Machine-learning estimates, not calculations

## hexagonal Ru(10-11)/orthorhombic Pd$_{3}$B(001) stack
ML-r²SCAN+rVV10 results
work of separation: 3.93 J/m²

## cubic YPt$_{3}$(100)/tetragonal Mo$_{2}$B(001) stack
ML-r²SCAN+rVV10 results
work of separation: 5.74 J/m²

## Pt(111) on Ta-ended Ta$_{2}$N(10−11) (ε-Fe2N type)
ML-r²SCAN+rVV10 results
remark: this method has passed no lab check, and failed one on pairs that react
work of separation: 5.74 J/m²

## P-1 Nb2Se9(001) on Pm-3m UO3(100)
ML-r²SCAN+rVV10 results
work of separation: 0.38 J/m²

## I41md NbAs(101) on P42/nmc HfO2(101)
ML-r²SCAN+rVV10 results
remark: this method failed a lab check: work of separation
work of separation: 1.53 J/m²

## Ce(111) on TiAl-ended Ti3AlN(001) (antiperovskite structure)
ML-r²SCAN+rVV10 results
remark: this method has passed no lab check, and failed one on pairs that react
work of separation: 2.53 J/m²

## Be(0001) on RhSi(110) (FeSi type)
ML-r²SCAN+rVV10 results
remark: this method has passed no lab check, and failed one on pairs that react
work of separation: 2.58 J/m²

## rhombohedral MoS$_{2}$(0001)/orthorhombic PdF$_{4}$(100) stack
ML-r²SCAN+rVV10 results
work of separation: 0.63 J/m²

## P6/mmm HfB2(0001) on Pca21 CoAsS(010)
ML-r²SCAN+rVV10 results
remark: this method failed a lab check: work of separation
work of separation: 3.73 J/m²

## tetragonal Mn$_{2}$Au(110)/bcc Ta(110) stack
ML-r²SCAN+rVV10 results
work of separation: 3.87 J/m²

## trigonal Pr$_{2}$O$_{2}$S(0001)/orthorhombic BaSi$_{2}$O$_{5}$(100) stack
ML-r²SCAN+rVV10 results
work of separation: 0.39 J/m²

## tetragonal AgInSe$_{2}$(103)/rock-salt LiI(110) stack
ML-r²SCAN+rVV10 results
work of separation: 0.37 J/m²

## L12 NbRh$_{3}$(100)/C15 YRh$_{2}$(111) stack
ML-r²SCAN+rVV10 results
work of separation: 4.03 J/m²

## B2 TiRe(100)/cubic Li$_{3}$Sb(100) stack
ML-r²SCAN+rVV10 results
remark: this method failed a lab check: work of separation
work of separation: 2.32 J/m²

## A15 Cr$_{3}$Si(110)/rhombohedral Y$_{2}$C(10-14) stack
ML-r²SCAN+rVV10 results
work of separation: 3.75 J/m²

## Ga(010) on WB(112) (α-MoB type)
ML-r²SCAN+rVV10 results
remark: this method has passed no lab check, and failed one on pairs that react
work of separation: 2.5 J/m²